Output of a DFT surrogate:

We ran ML-GGA-PBEsol on the Y3BeNb2Al3B12(20-1) surface (#5) and found that its work function φ is 4.01 eV.